# ML estimates for possibly hypothetical materials

With ML-HSE06 hybrid DFT, we obtain for Ga vacancy in GaAl3Sb4 (P-43m) (remark: further charges may be stable) a (0/1-) CTL above the VBM of 0.25 eV.

Calculations on an As-for-P substitution in GaP (gallium(III) phosphide) (No. 216) with ML-DD-RSH-CAM (remark: further charges may be stable) yield a (0/1-) CTL above the VBM of 2.30 eV.

Calculations on a vacancy on the Te sublattice in Cu2MgSiTeSe3 (No. 2) with ML-r2SCAN with HSE06 band edges (remark: further charges may be stable) yield a (0/1-) CTL above the VBM of 1.42 eV.

Calculations on a F-for-Se substitution in TlPt2Se3 (No. 164) with ML-HSE06 hybrid DFT (remark: further charges may be stable) yield a (0/1-) CTL above the VBM of 0.83 eV.

With ML-r2SCAN with HSE06 band edges, we obtain for a vanadium-for-Ga substitution in AlGa2SiS2 (No. 15) (remark: further charges may be stable) a (0/1-) CTL above the VBM of 1.48 eV.

Calculations on a Ni-for-Ta substitution in ScTaO4 (scandium orthotantalate) (No. 30) with ML-HSE06 hybrid DFT (remark: further charges may be stable) yield a (0/1-) CTL above the VBM of 1.15 eV.

With ML-r2SCAN with HSE06 band edges, we obtain for a native O interstitial in Rb4SnO4 (No. 2) (remark: further charges may be stable) a (0/1-) CTL above the VBM of 2.34 eV.

Calculations on a Ga-for-Y substitution in Y2Se3 (yttrium sesquiselenide) (No. 70) with ML-r2SCAN with HSE06 band edges (remark: further charges may be stable) yield a (0/1-) CTL above the VBM of 1.91 eV.